The numbers that follow are not calculations or measurements: all are machine-learned estimates of what the specified method would give. Some random noise has been added.

The ML-predicted HSE06 result for the defect-pair binding energy of an extra S atom between lattice sites paired with substitutional As on the O site at nearest-neighbour distance in hafnon, HfSiO4 (remark: all defects neutral) is about 2.6 eV.
In the ML-predicted HSE06 description of a complex of the Au_i defect and Te on the O sublattice at nearest-neighbour separation in ZrO2, the neutral complex binding energy is 1.0 eV.
With exchange and correlation described by ML-predicted HSE06, the defect-pair binding energy (all species neutral, positive for attraction) for Sb substituting for O next to the C-on-Si substitution in HfSiO4 (I41/amd) is 2.42 eV.
System: a pair of adjacent defects in bixbyite In2O3 comprising a single P atom replacing O and Al on the In sublattice (remark: all defects neutral); functional: ML-predicted HSE06; defect-pair binding energy: 0.3 eV.
In this work, the binding energy (cost of moving the two defects far apart, all species neutral) for Y substituting for C directly beside the F interstitial in diamond at the ML-predicted HSE06 level is 2.9 eV.
[ML-predicted HSE06] The neutral-state binding energy for La2O3 (P-3m1) containing C occupying one O site and Sb at a site normally held by La as nearest neighbours is 3.59 eV.
With exchange and correlation described by ML-predicted HSE06, the neutral complex binding energy for a complex of an extra Pd atom between lattice sites and an extra Cl atom between lattice sites at nearest-neighbour separation in bulk 2H-MoS2 is about 0.71 eV.
For the binding energy (cost of moving the two defects far apart, all species neutral) of the Mo interstitial with Pd at an interstitial site as its nearest neighbour in Ga2O3, ML-predicted HSE06 yields 0.7 eV.
The entry for zircon, ZrSiO4 with an empty O lattice site sitting right next to the Ta_Zr substitutional defect records the ML-predicted HSE06 pair dissociation energy (energy needed to split the neutral pair into isolated neutral defects) as 0.16 eV.
As for the 1NN complex of interstitial Na with Hf at an interstitial site in orthorhombic Si2N2O, the neutral-state binding energy with ML-predicted HSE06 comes out at 0.7 eV.
Applied to a single Bi atom replacing Si directly beside Ge substituting for Si in SiC (F-43m), ML-predicted HSE06 gives the pair binding energy (energy of the isolated neutral defects minus that of the neutral pair) as 0.6 eV.
Modelling Nb substituting for C and an extra Ag atom between lattice sites side by side in diamond with ML-predicted HSE06, one finds that the pair binding energy (energy of the isolated neutral defects minus that of the neutral pair) is 2.0 eV.
For a single Ga atom replacing Cu adjacent to a single Mo interstitial in Cu2O, the pair binding energy (neutral charge states, negative if unbound) expected from ML-predicted HSE06 is 1.82 eV.
The ML-predicted HSE06 data give the pair binding energy (energy of the isolated neutral defects minus that of the neutral pair) for O at an interstitial site in the first coordination shell of one B atom in an interstitial position in bixbyite Sc2O3 as about 6.0 eV.
The ML-predicted HSE06 defect binding energy (pair and separate parts all uncharged, positive means bound) for the nearest-neighbour configuration of the Br_S substitutional defect and the Pt interstitial in zinc-blende ZnS is 1.4 eV.
ML-predicted HSE06 | one Nb atom in place of a host Ti atom with the Cd_Sr substitutional defect as its nearest neighbour in SrTiO3 | defect binding energy (pair and separate parts all uncharged, positive means bound) | 0.83 eV
The ML-predicted HSE06 result for the defect binding energy (pair and separate parts all uncharged, positive means bound) of Li on the Al sublattice immediately neighbouring S at a site normally held by As in zinc-blende AlAs is about 2.8 eV.
